Rough figures, taken from calculations and perturbed at random

At the approximate HSE06 level, B replacing a C atom paired with S at a C site in diamond (C) shows a pair binding energy at total charge 0 of 1.95 eV.